Q: What does ML-r²SCAN+rVV10 and r²SCAN give for Mn3Cd9Te2Se4S6 [#115]?
A: The maximum effective transverse piezoelectric coefficient e31,f is 0.232 C m⁻².

Task: estimate the ML-PBEsol+U result for LaNb3O8 [#8].
Answer: maximum effective transverse piezoelectric coefficient e31,f 1.44 C m⁻²

Task: estimate the ML-r²SCAN and PBEsol+U result for BaSbF [P21].
Answer: maximum effective transverse piezoelectric coefficient e31,f 0.242 C m⁻²

Task: estimate the ML-PBEsol+U result for UIrSbO6 [P312].
Answer: maximum effective transverse piezoelectric coefficient e31,f 0.62 C m⁻²

Task: estimate the ML-DFT (r2SCAN) result for Sr3Y4O9 [#155].
Answer: maximum effective transverse piezoelectric coefficient e31,f 0.238 C m⁻²

Task: estimate the ML-DFT (r2SCAN) result for Cs3V5O14 [P31m].
Answer: maximum effective transverse piezoelectric coefficient e31,f 0.348 C m⁻²

Q: What does ML-DFT (r2SCAN) give for MgAlON [#29]?
A: The maximum effective transverse piezoelectric coefficient e31,f is 1.37 C m⁻².

Task: estimate the ML-DFT (r2SCAN) result for CuPtPS2 [Cmc21].
Answer: maximum effective transverse piezoelectric coefficient e31,f 0.36 C m⁻²